At the ML-r2SCAN+rVV10 level, the (110) surface of Li2Cu8NiGe2 [F-43m] shows an electron work function of 4.1 eV.
According to ML-hybrid DFT (HSE06), KTaP$_2$S$_7$ [C2] has a predicted electronic band gap of 2.1 eV.
At the ML-DFT (r2SCAN) level, Mg$_2$Zn$_3$S$_5$ [C2] shows an electronic part of the relative permittivity at the r²SCAN level of 4.7.
At the ML-r2SCAN with hybrid band edges level, an a-Pr$_2$Si$_2$O$_7$ gate dielectric on GaAs (remark: a learned potential made the glass; this method failed a lab check; 4f levels left out) shows a conduction band discontinuity (Pr$_2$Si$_2$O$_7$ relative to GaAs) of 2.7 eV.
According to ML-r2SCAN+rVV10 with HSE06 band edges, S on In's site in BiInS3 [R3m] (remark: further charges may be stable) has a (+1/0) CTL above the VBM of 0.8 eV.
At the ML-DFT (r2SCAN) level, PbTiSe3 [Pnma] shows a static dielectric constant ε$_0$ of 76.
According to ML-r2SCAN+U, CaMn2HfO6 [R3] has an elastic shear modulus of 69 GPa.
At the ML-hybrid DFT (HSE06) level, amorphous Si57La37Al6 oxynitride with 35% N (remark: a learned potential made the glass) shows a predicted band gap including tail states of 4.2 eV.